Estimates, from a fitted model

Columns: ML-estimated band gap [eV]; ML-estimated Debye temperature [kelvin]
Sr$_{0.1}$Ba$_{0.9}$PSe$_{3}$ | 2.89, 180
H2 O10 P3 Y1 | 7.81, 440
Ba3Ta2S9 | 1.97, 220
Al4 S8 Si1 | 3.89, 390
Cd12Ge17(Sc4O29)2 | 4.21, 430
Li1 Te2 Yb1 | 1.41, 180
Sr$_{2}$ScV$_{0.95}$P$_{0.05}$O$_{6}$ | 2.44, 520
Ag2 As2 Ga2 Ni1 Se8 | 1.49, 190
orthorhombic Cs$_{0.99}$Rb$_{0.01}$La$_{2}$CuSe$_{4}$ (No. 63) | 1.80, 200
As1 Ca1 Cs1 S4 | 2.79, 200
Ir1 P1 Se1 | 1.46, 390
Er$_{1.31}$Ga$_{0.69}$HgSe$_{4}$ | 1.73, 190
Li$_{0.5}$GePb$_{1.75}$S$_{3.96}$Se$_{0.04}$ | 2.00, 200
Te$_{0.25}$O$_{0.75}$I | 1.58, 130
SrTl2SnS4 | 2.06, 180
Al3 In3 S10 Sn1 | 2.75, 250